Estimates from a network trained on simulations for possibly hypothetical materials.

* Al4Y2Sr6O15 [P2/c, no. 13], at T = 300 K: ML-r2SCAN lattice thermal diffusivity 0.64 mm²/s
* TaAg2SbO6 [P2_1/c, no. 14], at T = 300 K: ML-r2SCAN lattice thermal diffusivity 1.16 mm²/s
* Sr2SeCl2 [I4/mmm, no. 139], at T = 300 K: ML-r2SCAN lattice thermal diffusivity 2.20 mm²/s
* Ba3GeO [Pnma], at 300 K: ML-r2SCAN+rVV10 lattice thermal diffusivity 0.74 mm²/s
* Ba3Mn2Ta4O14F2 [C2/m], at 300 K: ML-r2SCAN+U lattice thermal diffusivity 1.17 mm²/s
* calcium zinc oxysulfide [Cmc2_1, no. 36], at T = 300 K: ML-r2SCAN lattice thermal diffusivity 3.22 mm²/s
* Mn3TiO4F2 [Pnma], at 300 K: ML-r2SCAN+U lattice thermal diffusivity 1.26 mm²/s
* Ga4Ta3Sr8SbO24 [P1, no. 1], at T = 300 K: ML-r2SCAN lattice thermal diffusivity 1.02 mm²/s